Learned estimates of DFT results for real and hypothetical materials:

With ML-HSE06 + SOC, we obtain for In0.375Ga0.625As/In0.125Al0.8125Ga0.0625As0.6875Sb0.3125 on InP(001) (remark: this method failed a lab check) a valence band offset (In₀.₃₇₅Ga₀.₆₂₅As relative to In₀.₁₂₅Al₀.₈₁₂₅Ga₀.₀₆₂₅As₀.₆₈₇₅Sb₀.₃₁₂₅) of 0.11 eV.

With ML-HSE06 + SOC, we obtain for Cd0.6875Mg0.3125Te/Hg0.375Cd0.625Te on CdTe(001) (remark: this method failed a lab check) a valence band offset (Cd₀.₆₈₇₅Mg₀.₃₁₂₅Te relative to Hg₀.₃₇₅Cd₀.₆₂₅Te) of -0.39 eV.